AgAsF$_6$ in R3m, No. 160 was studied in ML-DFT (r2SCAN) (remark: without LO-TO splitting), where its top optical phonon equals 705 cm-1.

Cd$_5$Ca$_3$Te$_8$ in R-3m, No. 166 was studied in ML-r2SCAN+rVV10 (remark: without LO-TO splitting), where its top optical phonon equals 199 cm-1.

Within ML-DFT (r2SCAN), Mg$_{14}$MnCu in P-6m2, No. 187 (remark: without LO-TO splitting) is found to have a top optical phonon of 295 cm-1.

Within ML-DFT (r2SCAN), BaLaSbO$_5$ in Pc, No. 7 (remark: without LO-TO splitting) is found to have a top optical phonon of 723 cm-1.

SiAs$_4$ in P4$_1$2$_1$2, No. 92 was studied in ML-DFT (r2SCAN) (remark: without LO-TO splitting), where its top optical phonon equals 412 cm-1.

Ca$_2$Si$_7$O$_{16}$ in P-4b2, No. 117 was studied in ML-DFT (r2SCAN) (remark: without LO-TO splitting), where its top optical phonon equals 1186 cm-1.

LiYMo2O8 in P-1 was studied in ML-DFT (r2SCAN) (remark: without LO-TO splitting), where its top optical phonon equals 949 cm-1.

Within ML-DFT (r2SCAN), Cu$_2$MnCr$_3$Se$_8$ in R-3m, No. 166 (remark: without LO-TO splitting) is found to have a top optical phonon of 283 cm-1.

MgCdTe$_2$ in R32, No. 155 was studied in ML-r2SCAN+rVV10 (remark: without LO-TO splitting), where its top optical phonon equals 273 cm-1.

Within ML-r2SCAN+U+rVV10, LiMn$_4$Cl$_9$ in I4$_1$/a, No. 88 (remark: without LO-TO splitting) is found to have a top optical phonon of 318 cm-1.

Within ML-DFT (r2SCAN), TlIrO$_4$ in P2$_1$/c, No. 14 (remark: without LO-TO splitting) is found to have a top optical phonon of 702 cm-1.

Within ML-r2SCANh, BaPdCr$_2$O$_8$ in P-3, No. 147 (remark: without LO-TO splitting) is found to have a top optical phonon of 976 cm-1.

Y3Rh2Sb3 in P3m1 was studied in ML-DFT (r2SCAN) (remark: without LO-TO splitting), where its top optical phonon equals 201 cm-1.

Within ML-r2SCAN+rVV10, K$_3$SnTe$_3$ in P2$_1$/c, No. 14 (remark: without LO-TO splitting) is found to have a top optical phonon of 206 cm-1.

Within ML-r2SCAN+rVV10, La$_6$Al$_2$GeS$_{14}$ in P3, No. 143 (remark: without LO-TO splitting) is found to have a top optical phonon of 480 cm-1.

Hf$_2$H$_3$K$_2$O$_5$P in P2$_1$/c, No. 14 was studied in ML-r2SCAN+rVV10 (remark: without LO-TO splitting), where its top optical phonon equals 3117 cm-1.

Within ML-PBE0, Ca3GeTi8F40 in Cm (remark: without LO-TO splitting) is found to have a top optical phonon of 750 cm-1.

As$_2$TeS$_2$ in P31m, No. 157 was studied in ML-r2SCAN+rVV10 (remark: without LO-TO splitting), where its top optical phonon equals 313 cm-1.

Within ML-DFT (r2SCAN), Sr$_9$Ho$_2$Te$_4$O$_{20}$ in P2$_1$/c, No. 14 (remark: without LO-TO splitting) is found to have a top optical phonon of 741 cm-1.

Within ML-DFT (r2SCAN), Cd$_2$FeInSe$_4$ in I-42m, No. 121 (remark: without LO-TO splitting) is found to have a top optical phonon of 215 cm-1.

Ho$_2$HfN$_2$S$_2$ in I4/mmm, No. 139 was studied in ML-DFT (r2SCAN) (remark: without LO-TO splitting), where its top optical phonon equals 628 cm-1.

Within ML-DFT (r2SCAN), SiTeSe2O8 in I-42d (remark: without LO-TO splitting) is found to have a top optical phonon of 979 cm-1.

K$_2$U(PO$_4$)$_2$ in P-3, No. 147 was studied in ML-r2SCAN+U (remark: without LO-TO splitting), where its top optical phonon equals 1177 cm-1.

Within ML-DFT (r2SCAN), SrCu16Hg7S24 in P-3m1 (remark: without LO-TO splitting) is found to have a top optical phonon of 369 cm-1.